{"compound": "AlZnCrS4", "space_group": "P-1", "method": "ML-DFT (r2SCAN)", "refraction index": 2.7}
{"compound": "Ca2Ir3Si", "space_group": "#166", "method": "ML-DFT (r2SCAN)", "imaginary part of the interband dielectric function at 2 eV": 21}
{"compound": "Nb2MnCo3", "space_group": "#194", "method": "ML-DFT (r2SCAN)", "reflectivity at the dip [%]": 58}
{"compound": "Cs3LaNp2Te6", "space_group": "C2/m", "method": "ML-r2SCAN+rVV10", "spacing between the uppermost valence band and the next one of like spin [eV]": 0.01}